Approximate values from a learned model for possibly hypothetical materials (not first-principles results)

orthorhombic Ba2 Mn2 O5 (space group No. 55) by ML-r2SCAN+U (remark: without LO-TO splitting) → top optical phonon 610 cm⁻¹